A fitted model's guesses for known or invented materials

CaSe2 (C2/c), substitutional F impurity at the Se site (F_Se) | ML-r2SCAN+rVV10 with HSE06 band edges (remark: further charges may be stable) | transition level ε(+/0) measured from the VBM: 0.26 eV